Approximate values from a learned model for real and hypothetical materials (not calculations):

[ML-DFT-HSE06] amorphous Si78Ti22 oxynitride with 24% N (remark: a learned potential made the glass): predicted band gap E_g including band-tail states = 3.18 eV
[ML-DFT-HSE06] a-Ge31Sb25Te18Se26 (remark: a learned potential made the glass): predicted band gap excluding tail states = 1.37 eV